Approximate values from a learned model for materials that may not exist (not calculations)

Tc2CrCa2O12 in C2/c, temperature: 300 by ML-r²SCAN -> mean κ_lat at room temperature with no phonon–isotope scattering (r2SCAN phonon BTE) 1.07 W/(m K)